Properties predicted by machine learning for real and hypothetical materials (not first-principles results):

crystal	space group	theory	elastic stiffness C33 [GPa]
Ag3CuGa4	R3	ML-DFT-r2SCAN	136
CsRb2VTe4	C2221	ML-r²SCAN+rVV10	24
La2CoSn8	Imm2	ML-DFT-r2SCAN	97
Ca2Ru2Si2Cr	C2/m	ML-DFT-r2SCAN	125
Pd8Si	I4/mmm	ML-DFT-r2SCAN	208
Li2In3O4F3	P212121	ML-DFT-r2SCAN	170
Cu3Bi2SbS6	Aem2	ML-r²SCAN+rVV10	78
Ta3Nb4Zn3PRh4	Pmmm	ML-DFT-r2SCAN	314
Sr2Pt4CuGa3	P-4m2	ML-DFT-r2SCAN	150
Y2MnPt9	P4/mmm	ML-DFT-r2SCAN	272
La2Ru2Si2B	C2/m	ML-DFT-r2SCAN	133
Y5BSe4	I4	ML-r²SCAN+rVV10	178
Sn6Ge	C2/c	ML-DFT-r2SCAN	83
Cr3RhP4	Pm	ML-DFT-r2SCAN	214
LaSb3O9	Pnma	ML-DFT-r2SCAN	261
MnPt4Ge2	R-3m	ML-DFT-r2SCAN	248